ML-r²SCAN gives the largely disordered ZnPt–a-HfO2 interface (remark: a learned potential made the glass; this method failed a lab check) a WF_eff of 4.5 eV.
ML-r²SCAN predicts that the TaZr–a-Al2O3 interface (remark: a learned potential made the glass; this method failed a lab check) has a WF_eff of 3.7 eV.
ML-r²SCAN gives the MoTa–a-ZrO2 interface, with 2 O/nm² at the interface (remark: a learned potential made the glass; this method failed a lab check) a WF_eff of 4.0 eV.
ML-r²SCAN predicts that the Y3Ir–a-SiO2 interface (remark: a learned potential made the glass; this method failed a lab check) has a WF_eff of 3.1 eV.
ML-r²SCAN gives the PdCo–a-SiO2 interface (remark: a learned potential made the glass; this method failed a lab check) a WF_eff of 4.6 eV.
ML-r²SCAN predicts that the Ru3Ga–a-HfO2 interface (remark: a learned potential made the glass; this method failed a lab check) has a WF_eff of 4.3 eV.
ML-r²SCAN gives the crystalline Ni3Pt–a-ZrO2 interface, with 2 O/nm² at the interface (remark: a learned potential made the glass; this method failed a lab check) a WF_eff of 5.0 eV.
ML-r²SCAN gives the HfSb–a-ZrO2 interface (remark: a learned potential made the glass; this method failed a lab check) a WF_eff of 3.8 eV.
ML-r²SCAN predicts that the RuSb–a-Al2O3 interface (remark: a learned potential made the glass; this method failed a lab check) has a WF_eff of 4.6 eV.
ML-r²SCAN gives the Mn3Ba–a-ZrO2 interface (remark: a learned potential made the glass; this method failed a lab check) a WF_eff of 3.5 eV.
ML-r²SCAN gives the crystalline Zr3PtN4–a-ZrO2 interface (remark: a learned potential made the glass; this method failed a lab check) a WF_eff of 3.8 eV.
ML-r²SCAN predicts that the crystalline Mo3Ir–a-ZrO2 interface, with 2 O/nm² at the interface (remark: a learned potential made the glass; this method failed a lab check) has a WF_eff of 4.3 eV.
ML-r²SCAN predicts that Cu3Si on amorphous ZrO2 (remark: a learned potential made the glass; this method failed a lab check) has a WF_eff of 4.1 eV.
ML-r²SCAN predicts that CdTa on amorphous SiO2 (remark: a learned potential made the glass; this method failed a lab check) has a WF_eff of 3.8 eV.
ML-r²SCAN gives the Pt3Bi–a-HfO2 interface (remark: a learned potential made the glass; this method failed a lab check) a WF_eff of 4.6 eV.
ML-r²SCAN predicts that the Ga3Zr–a-Al2O3 interface (remark: a learned potential made the glass; this method failed a lab check) has a WF_eff of 4.0 eV.
ML-r²SCAN gives the crystalline Ru3Ni–a-ZrO2 interface (remark: a learned potential made the glass; this method failed a lab check) a WF_eff of 4.5 eV.
ML-r²SCAN predicts that the FeBi–a-Al2O3 interface (remark: a learned potential made the glass; this method failed a lab check) has a WF_eff of 4.4 eV.
ML-r²SCAN gives the crystalline Pt3W–a-Al2O3 interface, with 7 O/nm² at the interface (remark: a learned potential made the glass; this method failed a lab check) a WF_eff of 6.3 eV.
ML-r²SCAN predicts that the crystalline VTa–a-ZrO2 interface (remark: a learned potential made the glass; this method failed a lab check) has a WF_eff of 3.7 eV.
ML-r²SCAN gives the largely disordered AuPt–a-SiO2 interface (remark: a learned potential made the glass; this method failed a lab check) a WF_eff of 5.2 eV.
ML-r²SCAN predicts that the Ta3Rh–a-ZrO2 interface (remark: a learned potential made the glass; this method failed a lab check) has a WF_eff of 4.0 eV.
ML-r²SCAN gives Sc3Mo on amorphous SiO2 (remark: a learned potential made the glass; this method failed a lab check) a WF_eff of 3.3 eV.
ML-r²SCAN predicts that the Zr3Ba–a-Al2O3 interface, with 2 O/nm² at the interface (remark: a learned potential made the glass; this method failed a lab check) has a WF_eff of 3.2 eV.